Machine-learning estimates for possibly hypothetical materials (not first-principles results)

[ML-r2SCAN+rVV10] Fe(110) on top of BeO(112̄0) (remark: this method failed a lab check): ideal work of separation (W_sep) = 1.1 J/m²
[ML-r2SCAN+rVV10] GdScO₃(100) (Pnma) with a RuTe₂(111) (Pa3̄) overlayer (remark: this method failed a lab check): separation work = 1.0 J/m²
[ML-r2SCAN with HSE06's shift] a-SnGeSbTe (atomic ratio Sn:Ge:Sb:Te = 18:46:7:29) (remark: a learned potential made the glass; this method failed a lab check): predicted Tauc bandgap E_g = 0.3 eV
[ML-r2SCAN meta-GGA] orthorhombic LiCeSi₂ (Pnma, No. 62): formation energy from the elements = -0.6 eV per atom